Surrogate-model predictions

Within ML-r²SCAN+rVV10, Cr3C(010) (Pnma)/Pt2Ge3(001) (Pnma) is found to have a work of separation of 3.99 J/m².
Within ML-r²SCAN+rVV10, Pm-3m PrCd(100) on C2/m AlNbO4(20-1) (remark: this method failed a lab check: work of separation) is found to have a work of separation of 1.86 J/m².
FeAl6(100) (Cmcm)/CuInSe2(101) (I-42d) was studied in ML-r²SCAN+rVV10 (remark: this method failed a lab check: work of separation), where its work of separation equals 1.29 J/m².
HfRu(100) (Pm-3m)/NiB(010) (Cmcm) was studied in ML-r²SCAN+rVV10, where its work of separation equals 4.2 J/m².
Pt(100) (Fm-3m)/SnSe(111) (Cmcm) was studied in ML-r²SCAN+rVV10 (remark: this method failed a lab check: work of separation), where its work of separation equals 2.29 J/m².
Within ML-r²SCAN+rVV10, Hf(10-11) (P6_3/mmc)/IrSi(010) (Pnma) is found to have a work of separation of 5.16 J/m².
Within ML-r²SCAN+rVV10, P-3m1 Ta2C(01-11) on Pna21 BeSiN2(100) (remark: this method failed a lab check: work of separation) is found to have a work of separation of 2.65 J/m².
Within ML-r²SCAN+rVV10, Co2Si(001) (Pnma)/BaGeO3(001) (P2_12_12_1) (remark: this method failed a lab check: work of separation) is found to have a work of separation of 1.06 J/m².
Within ML-r²SCAN+rVV10, Pd13Te3(111) (Fd-3m)/CaGa4O7(20-1) (C2/c) (remark: this method failed a lab check: work of separation) is found to have a work of separation of 1.66 J/m².
Within ML-r²SCAN+rVV10, a Zr(0001) coating on BeO(11−20) (remark: this method failed a lab check: a work of adhesion's change between two substrates) is found to have a work of separation of 1.32 J/m².
Within ML-r²SCAN+rVV10, TiTc(111) (Pm-3m)/NiSi2(111) (Fm-3m) is found to have a work of separation of 4.68 J/m².
Na(100) (Im-3m)/WTe2(001) (Pmn2_1) was studied in ML-r²SCAN+rVV10, where its work of separation equals 0.72 J/m².